Neural-network predictions for known or invented materials (not first-principles results).

We ran ML-r2SCAN+rVV10 on GaTiSbO6 (#19) and found that its conduction-band effective mass is 1.51 m_e.
We ran ML-r2SCAN+rVV10 on KZnAlAs2 (#156) and found that its conduction-band effective mass is 0.210 m_e.
When Bi6GeSe10 (#166) is calculated with ML-r2SCAN+rVV10, the conduction-band effective mass is 0.209 m_e.
We ran ML-r2SCAN+rVV10 on Sr2ZnTeS5 (#36) and found that its conduction-band effective mass is 0.39 m_e.
We ran ML-r2SCAN, without spin-orbit coupling, over all directions on B4As3S4 (#147) and found that its conduction-band effective mass is 0.70 m_e.
When C13F14Cl6O3 (#2) is calculated with ML-r2SCAN+rVV10, the conduction-band effective mass is 7.3 m_e.
When Cs2AgP2O7 (Cc) is calculated with ML-DFT (r2SCAN), the conduction-band effective mass is 8.4 m_e.
When Ba2CaO3 (#70) is calculated with ML-DFT (r2SCAN), the conduction-band effective mass is 0.57 m_e.